A fitted model's guesses for known or invented materials (not first-principles results).

Calculations on YbGaAs2 [P-4m2] with ML-r²SCAN and r²SCAN+rVV10 yield a lattice contribution to the static dielectric constant of 5.5.